Within an ML model of a learned potential, a-Mg0.37Si0.33Ta0.3OxNy (N/(N+O) = 0.23) is found to have a mass density of 4.82 g/cm3.
a-Si0.54Sc0.23La0.23OxNy (N/(N+O) = 0.27) was studied in an ML model of a learned potential, where its mass density equals 3.95 g/cm3.